{"formula": "SrMgAg4", "sg": "F-43m", "xc": "ML-r2SCAN", "plasma energy ħω_p [eV]": 5.3}
{"formula": "a-Si₀.₉B₀.₁O₀.₇₈N₀.₇₈ on GaN", "xc": "ML-r²SCAN with hybrid band edges", "remark": "a learned potential made the glass; this method failed a lab check", "CBO (Si₀.₉B₀.₁O₀.₇₈N₀.₇₈ − GaN) [eV]": 3.2}
{"formula": "Ra5Pt2O9", "sg": "P321", "case": "interstitial Ra, in the growth that favours it most", "xc": "ML-r²SCAN with HSE06 band edges", "remark": "further charges may be stable", "defect formation energy E^f for a mid-gap Fermi level [eV]": 5.1}
{"formula": "amorphous Zr77Sb12Sn11 oxide", "xc": "ML-r²SCAN+rVV10", "remark": "a learned potential made the glass", "ΔE_form [eV atom⁻¹]": -3.2}
{"formula": "monoclinic Mg₂Nb₂O₇(010) surface", "sg": "C2/m, No. 12", "xc": "ML-r2SCAN", "energy of carbon adsorption with the regularized-restored SCAN (r²SCAN) functional [eV]": 4.7}
{"formula": "rhombohedral CeSmN₂", "sg": "R3̄m, No. 166", "xc": "ML-r2SCAN", "heat of formation [eV atom⁻¹]": -1.7}
{"formula": "orthorhombic Ag₂MgGeS₄", "sg": "Pmn2₁, No. 31", "xc": "ML-r²SCANh", "low-frequency dielectric constant": 8}
{"formula": "non-crystalline Ga24As9Se67 (at.%)", "xc": "an ML model of a learned potential", "density (d) [g/cm^3]": 4.4}
{"formula": "SbN", "sg": "R3m", "case": "N on Sb's site", "xc": "ML-DD-RSH-CAM", "remark": "further charges may be stable", "acceptor level (0/-1) above Ev [eV]": 0.8}
{"formula": "triclinic Ba₃Nb₂O₂(PO₄)₄", "sg": "P1̄, No. 2", "case": "H interstitial (Hᵢ)", "xc": "ML-r²SCAN with HSE06 band edges", "remark": "further charges may be stable", "acceptor level (0/-1) above Ev [eV]": 4.5}
{"formula": "Ag₀.₅K₀.₅SbO₃–Y₀.₅La₀.₅ScO₃ heterointerface, coherently strained to (001)-oriented SrTiO₃", "xc": "an ML model of a dielectric-dependent hybrid with spin–orbit coupling", "remark": "this method failed a lab check", "CBO (La₀.₅Y₀.₅ScO₃ − K₀.₅Ag₀.₅SbO₃) [eV]": 3.9}
{"formula": "tetragonal Mg₈Hg₄Zn₃BeS₁₆", "sg": "I4̄m2, No. 119", "case": "Zn vacancy (V_Zn), in the growth that favours it most", "xc": "ML-r²SCAN with HSE06 band edges", "remark": "further charges may be stable", "defect formation energy E^f for a mid-gap Fermi level [eV]": 1.9}
{"formula": "Pb(111) on top of Nb₂C(011̄2)", "xc": "ML-r²SCAN+rVV10", "remark": "this method failed a lab check", "work of separation W_sep [J m⁻²]": 2.3}
{"formula": "film of CuGaS₂(101) on tetragonal HfO₂(101)", "xc": "ML-r²SCAN+rVV10", "remark": "this method failed a lab check", "work of separation W_sep [J m⁻²]": 0.8}
{"formula": "Ti₂Ga₃/GaN(101̄0)", "xc": "ML-r2SCAN", "interfacial energy [J m⁻²]": 0.9}
{"formula": "ZnTe", "case": "neutral Zn vacancy (V_Zn), Zn-rich", "xc": "ML-r2SCAN", "E_f [eV]": 2.5}
{"formula": "cubic O₆Zr₂₃Os", "sg": "Fm3̄m, No. 225", "xc": "ML-r2SCAN", "compression modulus [GPa]": 135}
{"formula": "Ge₀.₈₄Zn₀.₁₆Ox glass", "xc": "ML-r²SCAN with HSE06's shift", "remark": "a learned potential made the glass; this method failed a lab check", "predicted Tauc optical gap [eV]": 4.2}
{"formula": "orthorhombic Rb₂Ti₈Cl₂₁", "sg": "Cmce, No. 64", "xc": "ML-r²SCAN+U+rVV10", "effective mass (holes) [m0]": 9}
{"formula": "monoclinic K₁₂Pr₁₀Te₃Au₂₀", "sg": "P2, No. 3", "xc": "ML-HSE06", "remark": "4f levels left out", "predicted VBM–CBM gap [eV]": 0.0}
{"formula": "RuAl(110) on top of HfSiO₄(101)", "xc": "ML-r²SCAN+rVV10", "remark": "this method failed a lab check", "work of separation W_sep [J m⁻²]": 1.4}
{"formula": "β-Al₁.₅In₀.₂₅Ga₀.₂₅O₃–β-Al₀.₇₅In₀.₅Ga₀.₇₅O₃ heterointerface, coherently strained to (010)-oriented β-Al₀.₅Ga₁.₅O₃", "xc": "an ML model of a dielectric-dependent hybrid with spin–orbit coupling", "remark": "this method failed a lab check", "CBO (β-Al₀.₇₅In₀.₅Ga₀.₇₅O₃ − β-Al₁.₅In₀.₂₅Ga₀.₂₅O₃) [eV]": -1.1}
{"formula": "a-HfSiO₄ with a crystalline Hf₃NbC₄ overlayer, with 2 interfacial O atoms per nm²", "xc": "ML-r2SCAN", "remark": "a learned potential made the glass", "work of separation W_sep without relaxation [J m⁻²]": 2.3}
{"formula": "MgCu2 on SiGe(001)", "xc": "ML-r2SCAN", "interfacial energy [J m⁻²]": 0.6}
{"formula": "Pt₂Si(112) contact on GaP(110)", "xc": "ML-r²SCAN+rVV10 with HSE06 band edges", "remark": "this method failed a lab check", "electron barrier height [eV]": 1.2}
{"formula": "rhombohedral BaSrBiSbO₆", "sg": "R3, No. 146", "case": "Sb-on-Ba antisite defect (Sb_Ba), in the growth that favours it most", "xc": "ML-r²SCAN with HSE06 band edges", "remark": "further charges may be stable", "defect formation energy E^f for a mid-gap Fermi level [eV]": 2.0}
{"formula": "monoclinic YRh₃Ge₂", "sg": "C2/m, No. 12", "xc": "ML-r2SCAN", "predicted VBM–CBM gap [eV]": 0.0}
{"formula": "Ba10Si3O14F4", "sg": "Pnnm", "xc": "ML-r2SCAN", "low-frequency dielectric constant": 14}
{"formula": "Gd/diamond(110)", "xc": "ML-r²SCAN with HSE06 band edges", "remark": "this method failed a lab check; 4f levels left out", "electron barrier height [eV]": 4.2}
{"formula": "ZrHfSiGeOx glass (Zr:Hf:Si:Ge = 43:30:17:10)", "xc": "ML-r2SCAN", "remark": "a learned potential made the glass", "static relative permittivity": 16}
{"formula": "C8H18N3OP", "sg": "P-1", "case": "(221) surface", "xc": "ML-r²SCAN+rVV10", "ionization energy [eV]": 5.0}
{"formula": "a-Al₂O₃ with a crystalline RuW overlayer", "xc": "ML-r2SCAN", "remark": "a learned potential made the glass; this method failed a lab check", "effective work function [eV]": 4.5}